Within ML-r2SCAN+rVV10, SrZr5Bi6 (space group C2/m) is found to have a formation energy of -0.53 eV/atom.
Sc5ZrNi6 (space group Cmmm) was studied in ML-DFT-r2SCAN, where its formation energy equals -0.45 eV/atom.
LaNi2SnP (space group P4/nmm) was studied in ML-DFT-r2SCAN, where its formation energy equals -0.83 eV/atom.
La2Cu3IrB4 (space group P-4m2) was studied in ML-DFT-r2SCAN, where its formation energy equals -0.36 eV/atom.